Note: every value here is a machine-learned estimate of the named method's result; none was calculated or measured. Some random noise has been added.

The ML-HSE06 data give the total binding energy (energy released on assembling the neutral cluster from isolated neutral defects) for the vacancy-centred In2Bi2V cluster in silicon as 6.9 eV.
The ML-r2SCAN data give the bulk-to-interface segregation energy for the amorphous SiO2/Si(001) interface with a single W interstitial (remark: an idealized interface; a learned potential made the glass) as 0.6 eV.
For the N_i defect immediately neighbouring Ca on the Ge sublattice in germanium, we find the ML-HSE06 pair binding energy (neutral charge states, negative if unbound) to be 1.9 eV.
When the Be_Si substitutional defect at the interface of SiGe3(001) with an overlayer of amorphous Y0.9Hf0.1O1.55 (remark: an idealized interface; a learned potential made the glass) is treated with ML-r2SCAN, the bulk-to-interface segregation energy is -1.12 eV.
Going by ML-r2SCAN+rVV10, the work of separation (relaxed separated slabs minus the joined interface, per unit area, with the impurity on its preferred side) for the Rh(001)/HfO2(101) (tetragonal zirconia structure) junction incorporating a sheet density of 8.9e14 S atoms per cm² (remark: this method failed a lab check: a work of adhesion's change between two substrates) should be about 0.59 J/m2.
Method: ML-HSE06; property: pair binding strength (energy by which the neutral pair lies below its separate neutral constituents); structure: the nearest-neighbour pair of a single Ru interstitial and Ti on the Y sublattice in Y2O3; value: about 1.8 eV.
Going by ML-HSE06, the binding energy (drop in energy from two distant neutral defects to one neutral pair) for a pair of adjacent defects in germanium comprising Nb on a host lattice site and substitutional Be should be 1.17 eV.
Note on a defect pair in GaAs (F-43m) with Ti occupying one Ga site next to F at an interstitial site: binding energy (drop in energy from two distant neutral defects to one neutral pair) with ML-HSE06 is 2.7 eV.
The entry for a complex of one Re atom in place of a host Si atom and the Fe interstitial at nearest-neighbour separation in SiGe (remark: all defects neutral) records the ML-HSE06 pairwise binding energy as about 1.80 eV.
ML-r2SCAN+rVV10 | Ag(001) on CaF2(111) (fluorite structure) with Si at an areal density of 3.4 nm^-2 where the two meet (remark: this method failed a lab check: a work of adhesion's change between two substrates) | interfacial work of separation (both surfaces relaxed, impurity retained by the one that binds it more strongly) | 0.50 J/m²
For an overlayer of Pb(111) on scheelite-type CaMoO4(112) with 1.2e15 atoms/cm² of C at the buried interface (remark: not checked against measurements), ML-r2SCAN gives the relaxed interfacial work of separation as 0.02 J/m2.
ML-HSE06 pair binding energy for a defect pair in quartz-type GeO2 with interstitial Co next to Mn substituting for Ge (remark: all defects neutral): 4.1 eV.
With exchange and correlation described by ML-r2SCAN+rVV10, the work of separation for lithium niobate-type LiTaO3(10-10) covered first with S at 0.54 monolayer coverage and then with Cr(110) (remark: this method failed a lab check: a work of adhesion's change between two substrates) is 0.4 J/m2.
At the ML-r2SCAN+rVV10 level, the interfacial work of separation (both surfaces relaxed, impurity retained by the one that binds it more strongly) for Bi(0001) on ZrO2(101) (tetragonal zirconia structure) with 8.1 atoms/nm² of F where the two meet (remark: this method failed a lab check: a work of adhesion's change between two substrates) is 1.0 J/m2.
The relaxed separation work (lower of the values for leaving the impurity on the film or on the substrate) obtained with ML-r2SCAN for an overlayer of Rh(111) on PtCoO2(11-20) (delafossite structure) with N at a dose of 4.3e14 cm^-2 at the buried interface (remark: not checked against measurements) is about 1.8 J/m².
What does ML-HSE06 give for the defect-defect binding energy of Ge containing B occupying one Ge site and the Cu_Ge substitutional defect as nearest neighbours (remark: all defects neutral)? 0.0 eV.
